Crystal & Space group & Case & Theory & Remark & Result \\
\hline
ScIn$_3$Te$_6$ & R3 & - & ML-r2SCAN meta-GGA & without LO-TO splitting & highest optical phonon frequency at Γ 206 cm⁻¹ \\
MgPt5Zn4 & P4/mmm & - & ML-r2SCAN meta-GGA & - & Drude plasma frequency 6.92 eV \\
InAlP$_2$ & I$\bar{4}$2d & antisite Al on the In sublattice, defect formation energy minimized over growth conditions & ML-r2SCAN with HSE06 band edges & further charges may be stable & defect formation energy at mid-gap 0.06 eV \\
(10$\bar{1}$1)-oriented V$_2$GaC surface & P6$_3$/mmc & - & ML-r2SCAN meta-GGA & - & work function Φ 4.19 eV \\